Predictions of a model fitted to DFT for possibly hypothetical materials (not simulated directly):

According to ML-DFT-r2SCAN, the (310) facet of cubic Al20V2Y (space group Fd-3m, cubic) has a WF of 4.19 eV. At the ML-DFT-r2SCAN level, Zn10Cd3Hg2Te15 (space group P2/m) shows a predicted electronic band gap of 1.07 eV. According to ML-r2SCAN with HSE06 band edges, nitrogen incorporated on the oxygen sublattice (NO) in rhombohedral Na2O6TeZr (space group R-3, rhombohedral) (in the growth that favours it most) (remark: further charges may be stable) has an E_form (EF at midgap) of 4.13 eV. According to ML-DFT-r2SCAN, tetragonal Ca4LaSr5 (space group P4/mmm, tetragonal) has a formation energy per atom of 0.05 eV per atom. According to ML-r2SCAN+rVV10, amorphous Fe89Ca11 oxynitride with 41% N (remark: a learned potential made the glass) has an E of 109 GPa. According to ML-DFT-r2SCAN, Sn3Si (space group P2221) has a bulk modulus of 50.5 GPa. According to ML-r2SCAN with HSE06 band edges, sulfur on the cadmium site (SCd) in orthorhombic Cd2S3Zn (space group Imm2, orthorhombic) (remark: further charges may be stable) has a charge-state transition level (+/0) referenced to the VBM of 0.72 eV. At the ML-rev-vdW-DF2 level, Mn3PbCl7F9 (space group Cc) shows a predicted electronic band gap of 0.14 eV. According to ML-r2SCAN+rVV10, the (01-2) facet of triclinic In2Se5Ti (space group P-1, triclinic) has a γ_surf of 0.38 J/m2. According to ML-r2SCAN+rVV10, tetragonal Ge2La4NpTe10 (space group P4/mmm, tetragonal) has a predicted electronic band gap of 0.00 eV. At the ML-HSE06 with spin-orbit coupling where it matters, over all directions level, tetragonal PZT 50/50 (space group I4mm, tetragonal) shows a conduction-band effective mass of 0.82 m_0. At the ML-DFT-r2SCAN level, the (100) surface of Na3O (space group Pmna) shows a WF of 2.60 eV. According to ML-DFT-r2SCAN, Zr on amorphous ZrO2 with 4.5 O/nm² between them (remark: a learned potential made the glass) has an unrelaxed work of adhesion of 3.92 J/m2. At the ML-DFT-HSE06 level, orthorhombic Bi2InNiO6 (space group P212121, orthorhombic) shows a high-frequency relative permittivity of 6.93. At the ML-r2SCAN+rVV10 level, CsKTiTeO2 (space group R3m) shows a hole mass of 1.03 m_0. According to ML-r2SCAN+rVV10, the (10-1) facet of monoclinic Cs3O4Sb (space group P2/c, monoclinic) has an IP of 3.23 eV.